Values estimated by a neural network for known or invented materials (not calculations):

ML-r2SCAN run on Ti₁₃Nb₂Zn₄Mo (space group P4/mmm) finished: predicted band gap = 0.00 eV
ML-r2SCAN run on Li₂Bi₂PdO₆ (space group P1̄) finished: electron effective mass = 1.00 electron masses
ML-HSE06 with spin–orbit coupling run on In₀.₃₁₂₅Ga₀.₆₈₇₅As₀.₆₈₇₅P₀.₃₁₂₅/Si₀.₉₃₇₅Ge₀.₀₆₂₅ heterostructure, coherently strained to (110)-oriented AlAs (remark: this method failed a lab check) finished: electron barrier from the first layer into the second = -0.31 eV
ML-r2SCAN+rVV10 run on Co(0001) on MgWO4(−111) (wolframite structure) (remark: this method failed a lab check) finished: work of separation = 1.07 J/m²
ML-r2SCAN with hybrid band edges run on a-Zn₀.₈La₀.₂O₁.₁/GaN gate stack (remark: a learned potential made the glass; this method failed a lab check) finished: electron barrier = -0.15 eV
ML-r2SCAN run on CaPd₈ (space group I4/mmm) finished: plasma frequency = 4.67 eV
ML-r2SCAN run on Al3Ni4Au4 (space group Immm) finished: predicted band gap = 0.00 eV
ML-r2SCAN run on SrZn₂N₂ (space group I4/mmm), (001) facet finished: surface energy = 1.04 J/m²